According to ML-HSE06, the (20-1) surface plane of HMo2SbO8 (C2/c) (from the bulk band edges) has an ionization potential of 8.85 eV.
According to ML-HSE06, the (001) surface plane of lutetium niobate (LuNbO4) (P2/c) (from the bulk band edges) has an ionization potential of 8.62 eV.
At the ML-HSE06 level, the (101) surface plane of Ge2SeO (P2_1/m) (from the bulk band edges) shows an ionization potential of 5.23 eV.
According to ML-HSE06, the (100) surface plane of Ga2AlP3 (I-4m2) (from the bulk band edges) has an ionization potential of 5.92 eV.
At the ML-HSE06 level, the (103) surface plane of bismuth oxysulfide (Bi2O2S) (I4/mmm) (from the bulk band edges) shows an ionization potential of 5.39 eV.
According to ML-HSE06, the (100) surface of K5ReO6 (C2/m) (from the bulk band edges) has an ionization potential of 3.72 eV.
According to ML-HSE06, the (102) surface plane of HgBeSe2 (I-42d) (from the bulk band edges) has an ionization potential of 6.16 eV.
At the ML-HSE06 level, the (120) surface plane of BaRa2TiO5 (Immm) (from the bulk band edges) shows an ionization potential of 4.31 eV.
According to ML-r2SCAN+U, the (110) surface plane of BaGaF5 (P2_12_12_1) (from the bulk band edges) has an ionization potential of 9.18 eV.
According to ML-HSE06, the (010) surface plane of calcium titanate (CaTiO3) (P-1) (from the bulk band edges) has an ionization potential of 6.75 eV.
According to ML-r2SCAN, the (01-12) surface of Mg2CdSb2 (P3m1) (from the bulk band edges) has an ionization potential of 4.40 eV.
According to ML-HSE06, the (112) surface plane of SrPd2S4 (P2_1/m) (from the bulk band edges) has an ionization potential of 6.04 eV.